Learned estimates of DFT results for known or invented materials (not simulated directly):

Task: estimate the ML-r2SCAN+rVV10 result for orthorhombic nickel germanide Ni6Ge5 in Ibam, No. 72.
Answer: formation energy -0.23 eV/atom

Task: estimate the ML-r2SCAN+rVV10 with HSE06 band edges result for Bi(0001) bonded to SiO2(001) (α-cristobalite structure).
Answer: φBn 3.04 eV

Task: estimate the ML-GW (G₀W₀@HSE06) result for monoclinic Ag2CdGeSe3S in Cm, No. 8.
Answer: estimated Eg 1.29 eV

Q: What does ML-r2SCAN+rVV10 give for glassy hafnium silicon strontium oxide (Si/(Hf+Si+Sr) = 0.22, Sr/(Hf+Si+Sr) = 0.11) (remark: a learned potential made the glass)?
A: The mass density (ρ) is 7.26 g/cm3.

Task: estimate the ML-r2SCAN with HSE06 band edges result for a Lu vacancy defect (VLu) in tetragonal Lu2Ti2O5Se2 in I4/mmm, No. 139 (in the growth that favours it most) (remark: further charges may be stable).
Answer: formation energy with the Fermi level at midgap 2.00 eV

Q: What does ML-r2SCAN meta-GGA give for the (110) surface of Y2Mo2O7 in Fd-3m?
A: The E_vac − EF is 3.65 eV.

Task: estimate the ML-r2SCAN+rVV10 result for bilayer MoTe2Br2 (remark: this method failed a lab check).
Answer: work of separation W_sep 0.243 J/m2

Task: estimate the ML-HSE06 hybrid DFT result for monoclinic ScAs3Se6 in C2/m, No. 12.
Answer: estimated Eg 1.19 eV

Q: What does ML-HSE06 with spin–orbit coupling give for the junction between GaAs1−xSbx (x = 0.5) and AlSb, (001) orientation, at the in-plane lattice constant of InAs (remark: this method failed a lab check)?
A: The band offset CBM(AlSb) − CBM(GaAs0.5Sb0.5) is 0.84 eV.

Task: estimate the ML-r2SCAN meta-GGA result for glassy germanium magnesium strontium oxide (Mg/(Ge+Mg+Sr) = 0.29, Sr/(Ge+Mg+Sr) = 0.05) (remark: a learned potential made the glass).
Answer: ΔE_form -2.36 eV/atom

Task: estimate the ML-r2SCAN with hybrid band edges result for amorphous Si0.7Co0.3O1.13N0.48 on GaN (remark: a learned potential made the glass; this method failed a lab check).
Answer: band offset CBM(Si0.7Co0.3O1.13N0.48) − CBM(GaN) 2.55 eV

Task: estimate the ML-r2SCAN meta-GGA result for triclinic Er2Ta3As3Ru2W3O26 in P-1, No. 2.
Answer: elastic shear modulus 63 GPa

Task: estimate the ML-HSE06 hybrid DFT result for a Li dopant on a Mg site (LiMg) in tetragonal MgGa2SiN4 in I-42m, No. 121 (remark: further charges may be stable).
Answer: charge-state transition level (1+/0) referenced to the VBM 0.16 eV

Task: estimate the ML-r2SCAN meta-GGA result for cubic intermetallic NbFe4Sn in F-43m, No. 216.
Answer: ωp 2.33 eV

Task: estimate the ML-r2SCAN meta-GGA result for Au3Cu on AlSb(001).
Answer: interfacial energy γ 0.10 J/m2

Q: What does ML-r2SCAN with HSE06's shift give for glassy Se-Ge-Te (31 at.% Ge and 22 at.% Te, balance Se) (remark: a learned potential made the glass; this method failed a lab check)?
A: The estimated optical band gap (Tauc) is 1.07 eV.

Task: estimate the ML-r2SCAN meta-GGA result for orthorhombic rubidium palladium hafnium selenide Rb2PdHf2Se4 in Fmmm, No. 69.
Answer: effective mass (holes) 0.59 m_e

Q: What does ML-r2SCAN meta-GGA give for the (5 1 -1) surface plane of monoclinic intermetallic TaPd2 in C2/m, No. 12?
A: The E_vac − EF is 4.76 eV.

Q: What does ML-r2SCAN with HSE06 band edges give for interstitial O (O_i) in orthorhombic potassium strontium oxide K2SrO2 in Pbcn, No. 60 (remark: further charges may be stable)?
A: The charge-state transition level (0/1−) referenced to the VBM is 2.19 eV.

Q: What does ML-r2SCAN meta-GGA give for AgAu4Zn3 in P4/mmm?
A: The estimated Eg is 0.00 eV.

Task: estimate the ML-HSE06 hybrid DFT result for triclinic La4Gd2Al3N3O9 in P-1, No. 2.
Answer: ion-clamped dielectric constant 4.80

Q: What does ML-r2SCAN+U give for tetragonal bismuth copper cobalt oxide Bi2CuCoO6 in I4/m, No. 87?
A: The conduction-band effective mass is 1.78 m_e.

Task: estimate the ML-r2SCAN meta-GGA result for the (1 0 0) surface plane of orthorhombic zinc platinum germanide Zn2Pt8Ge in Amm2, No. 38.
Answer: E_vac − EF 5.12 eV

Q: What does ML-r2SCAN+rVV10 with HSE06 band edges give for Al(001) on C(110) (diamond structure)?
A: The φBn is 4.14 eV.

Task: estimate the ML-r2SCAN, quasi-harmonic to first order result for tetragonal hafnium calcium silicide Hf3Ca2Si4 in P41212, No. 92.
Answer: r²SCAN orientation-averaged coefficient of linear thermal expansion at 300 K 9.3 ×10⁻⁶ K⁻¹

Task: estimate the ML-r2SCAN+rVV10 result for amorphous Al66Lu16Sb11Ba7 oxide (remark: a learned potential made the glass).
Answer: per-atom formation energy -3.10 eV/atom

Q: What does ML-r2SCAN+rVV10 with HSE06 band edges give for the P63/mmc NbSe2(0001)/P21/m ZrS3(001) interface (remark: this method failed a lab check)?
A: The φBn is 0.97 eV.

Q: What does ML-BEEF-vdW, on RPBE's structures give for the (130) surface of CaLaBi4Au18 in C2?
A: The E_ads of CO (BEEF-vdW) is -0.59 eV.

Q: What does ML-r2SCAN meta-GGA give for tetragonal Sr5B4SeO14 in P4/mnc, No. 128?
A: The ion-clamped dielectric constant is 3.10.

Q: What does ML-HSE06 hybrid DFT give for trigonal barium zinc tantalum oxide Ba7ZnTa32O88 in P312, No. 149?
A: The estimated Eg is 5.00 eV.

Task: estimate the ML-HSE06 hybrid DFT result for orthorhombic PoV2O6(SeO3) in Pbcm, No. 57.
Answer: estimated Eg 3.28 eV

Task: estimate the ML-r2SCAN+rVV10 with HSE06 band edges result for the Cu(100)–ML MoS2 interface (remark: this method failed a lab check).
Answer: φBn 0.57 eV